ML estimates for possibly hypothetical materials (not calculations).

Zn<sub>4</sub>MnS<sub>5</sub> (Cm); ML-r²SCAN and PBEsol+U; size of hydrostatic d 0.2 pC/N
Al3Cr13Ge3B8 (R3m); ML-r²SCAN; highest plasma frequency 2.0 eV
In<sub>3</sub>AsP<sub>2</sub> (Cc); ML-r²SCAN; magnetic moment 0.00 μB per atom
SnSeO<sub>4</sub> (P2<sub>1</sub>3); ML-r²SCAN; mean longitudinal polar phonon 47 meV